Predictions of a model fitted to DFT for possibly hypothetical materials (not simulated directly)

| Crystal | Theory | Remark | Work of separation [J/m²] |
|---|---|---|---|
| In(101) with a Cr3C(010) overlayer | ML-r2SCAN+rVV10 | this method failed a lab check | 3.29 |
| BaTe3(100) with an InSe(0001) [P63/mmc] overlayer | ML-r2SCAN+rVV10 | this method failed a lab check | 0.19 |
| R-3c AlF3(01-12) on P63mc MgTe(11-20), fit 3 | ML-r2SCAN+rVV10 | this method failed a lab check | 0.71 |
| Ca2Sn(001) with a Pd(100) overlayer | ML-r2SCAN+rVV10 | this method failed a lab check | 3.02 |
| CaSe(100) with a MgWO4(110) overlayer | ML-r2SCAN+rVV10 | this method failed a lab check | 0.52 |
| SnO2(110) with an YbIn(111) overlayer | ML-r2SCAN+rVV10 | this method failed a lab check | 2.77 |
| PtF4(010) with a rhombohedral MoS2(0001) overlayer | ML-r2SCAN+rVV10 | this method failed a lab check | 0.43 |
| Ca4Al6O13(100) with a SrO(100) overlayer | ML-r2SCAN+rVV10 | this method failed a lab check | 1.09 |
| I-42d MgGeP2(110) on R3c BiFeO3(11-20) | ML-r2SCAN+rVV10 | this method failed a lab check | 1.82 |
| P6/mmm NbAu2(11-20) on P6222 NbGe2(0001) | ML-r2SCAN+rVV10 | this method failed a lab check | 3.62 |
| body-centered cubic W(110) with a Mg(0001) overlayer, fit 2 | ML-r2SCAN+rVV10 | this method failed a lab check | 2.84 |
| P4/mmm TiAl(101) on R3m GeTe(11-20) | ML-r2SCAN+rVV10 | this method failed a lab check | 1.87 |
| P-4m2 HgCdTe2(112) [zincblende (110)] on Pnna BiNbO4(100) | ML-r2SCAN+rVV10 | this method failed a lab check | 0.44 |
| Nb5N6(0001) with a Ni3Se2(10-11) overlayer | ML-r2SCAN+rVV10 | this method failed a lab check | 1.82 |
| HfSe2(0001) with a ZrNi3(0001) overlayer | ML-r2SCAN+rVV10 | this method failed a lab check | 1.25 |
| KBr(100) with a KYS2(10-14) overlayer | ML-r2SCAN+rVV10 | this method failed a lab check | 0.45 |